Surrogate-model predictions

wurtzite BeO, Ga_O substitutional defect paired with Ge on the Be sublattice at nearest-neighbour distance by surrogate HSE06 -> complex binding energy, Ga_O(+5) + Ge_Be(+2) → Ga_O–Ge_Be(+7) -3.88 eV
theta-Al2O3 in C2/m, single Li atom replacing Al adjacent to an interstitial H atom by estimated HSE06 (remark: shallow levels aren't counted) -> energy of the 0/-1 transition above the valence band top 1.07 eV
bixbyite In2O3 in Ia-3, Sn in place of one In atom next to Y substituting for In by ML-estimated HSE06 -> E_B (neutral) 0.02 eV
wurtzite AlN in P63mc, Ag-on-Al substitution directly beside a single Mn atom replacing Al by ML-HSE06 (remark: shallow levels aren't counted) -> ε(-1/-2) − E_V 2.53 eV